Approximate values: calculated results with some random noise added.

The metastable triple acceptor level (2-/3-) above E_v obtained with approximate HSE06 for La_Zr-Sr_Zr in m-zirconium oxide is 1.31 eV.
Our approximate r2SCAN estimate of the metastable double acceptor level (1-/2-) above E_v for C on N's site next to interstitial H in beta-Si3N4 (P63/m) is 3.10 eV.
The approximate HSE06 data give the metastable double acceptor level (1-/2-) above E_v for Ca_Hf-S_O in monoclinic hafnium dioxide (P2_1/c) as 2.35 eV.
When B_Be-H_i in bromellite (beryllia) is treated with approximate r2SCAN, the metastable acceptor level (0/1-) above E_v is about 7.4 eV.
The entry for F on O's site next to a vacancy of Si in HfSiO4 (I41/amd) (remark: F_O–v_Si can rearrange into a lower defect) records the approximate r2SCAN metastable triple acceptor level (2-/3-) above E_v as 1.3 eV.
For reference, the approximate r2SCAN metastable donor level (1+/0) above E_v for C_O-F_O in HZO (Pc, long-range-ordered alloy) is 1.80 eV.
Within approximate HSE06, the metastable double acceptor level (1-/2-) above E_v for Vac_S-Vac_S in 2H-molybdenum(IV) sulfide (P6_3/mmc) (remark: v_S–v_S(-2) may not be converged) comes to 1.33 eV.
Q: What is the approximate HSE06 metastable acceptor level (0/1-) above E_v for F_O-Vac_O in sinoite (disilicon dinitride oxide)? A: 2.8 eV.
For the metastable donor level (1+/0) above E_v for Cu_i in sapphire (aluminium oxide), the approximate PBE0 value is about 8.00 eV.
In the case of Ca_Zr-N_O in monoclinic zirconium oxide (P2_1/c) (remark: Ca_Zr–N_O(+5) may not be converged), the metastable transition level (5+/4+) above E_v from approximate HSE06 is 0.7 eV.
Method: approximate r2SCAN; property: metastable transition level (4+/3+) above E_v; structure: As on Si's site next to C on O's site in α-quartz SiO2 (P3221) (remark: As_Si–C_O(+4) may not be converged; As_Si–C_O can rearrange into a lower defect; the host may rearrange around As_Si–C_O(+4)); value: -0.35 eV.
Applied to Ga_Zr-N_O in m-zirconium oxide, approximate r2SCAN gives the metastable double donor level (2+/1+) above E_v as about 1.63 eV.
Result for H_i-H_i in HZO (Pc, long-range-ordered alloy), approximate r2SCAN level, metastable donor level (1+/0) above E_v: 1.62 eV.
System: P_Si-Vac_O in hafnium orthosilicate (I4_1/amd); functional: approximate HSE06; metastable triple acceptor level (2-/3-) above E_v: 6.33 eV.
Within the approximate HSE06 approximation, the metastable acceptor level (0/1-) above E_v for interstitial F in wurtzite GaN (P63mc) (remark: F_i can rearrange into a lower defect) takes the value 1.03 eV.
